1. ZrTiSi in No. 62, neutral vacant Zr site, zirconium chemical potential at its upper limit: ML-r²SCAN formation energy 4.06 eV
2. cubic mercuric fluoride (111)/hexagonal tungsten diselenide (0001) interface: ML-r2SCAN+rVV10 with HSE06 band edges valence offset (film less substrate) -2.49 eV
3. Ta4Fe2Co19BPt in No. 10, (10-1) slab: ML-r²SCAN work function 4.49 eV
4. amorphous Zr50La29Nb21 oxide: ML-r2SCAN+rVV10 (remark: a learned potential made the glass) formation energy -3.55 eV/atom
5. crystalline SiC on amorphous ZrO2 with 2 O/nm² between them: ML-r²SCAN (remark: a learned potential made the glass) unrelaxed work of separation 3.76 J/m²
6. amorphous Sn43Ga37Si20 oxide: ML-r2SCAN+rVV10 (remark: a learned potential made the glass) formation energy -2.05 eV/atom
7. Yb3Ge5 contact to 6H-SiC(0001): ML-r2SCAN with HSE06 band edges (remark: this method failed a lab check) electron barrier 0.97 eV
8. BiHf8Zr7O32 in No. 1, (110) slab, from the bulk band edges: ML-r²SCAN ionization energy 5.50 eV